Ti₆Al₂₀Fe₅Co₉ [I4̄m2]
functional: ML-r2SCAN meta-GGA
spin polarisation of current: 15 %

Sr2Ge6P5 [I4/mmm]
functional: ML-r2SCAN meta-GGA
unscreened plasma energy of free electrons: 2.83 eV